Estimates, from a fitted model

ML-estimated band-gap energy [eV]
Ge0.09Te0.2Pb0.8Se0.91 = 0.45
PRu0.92Rh0.08S = 1.1
BiFe0.98Ni0.02O3 = 2.3
Al1.01Tl0.37Se2.63 (aluminum thallium selenide) = 2.0
Zn0.8Sn0.2S (zinc tin sulfide) (Fm-3m) = 1.9
Ni0.2N0.8 (nickel nitride) = 2.4
Ba4.95Zn0.05CdGa6Se15 = 2.6
KFePO4 = 3.4
BaTiN2 (barium titanium nitride) = 1.6
K4CdBr6 (potassium cadmium bromide) = 4.8
Ga3GeAg3Se8 = 1.9
DyZn2Ge2P5 = 1.3
Cs2NaTbBr6 (cesium sodium terbium bromide) = 5.4
Tm2ZnSe4 (thulium zinc selenide) = 1.9
NaCdN (sodium cadmium nitride) (Fm-3m) = 0.9
Tl2P2PdS6 = 1.9
Ca1.8Yb0.2Pb intermetallic = 0.33
ZrO1.96Te0.04 = 4.9
LuBi0.1B0.9O3 (R-3c) = 4.9
LuAlSnO4 (Pnma) = 3.4
Ba2SiSb4S10 = 2.2
Rb2SeBr4.2Cl1.8 = 2.1
BeBiSI2Br = 1.8
Rb2.55Na0.45Ta2AsS11 (Cc) = 2.2
AgTlF2 (silver thallium fluoride) = 3.2
Cs2AgAsSe4 = 1.6
Tl4CuIrI6Br3 = 1.3
Sb2Se2.5S0.5 = 1.2
CsTaSe2O7 = 4.5
CdGa4O7 (cadmium gallium oxide) (Pmn21) = 4.2
Al0.1Ga1.9SnGeS6 = 2.2
Zn3As1.7P0.3 (P42/nmc) = 0.9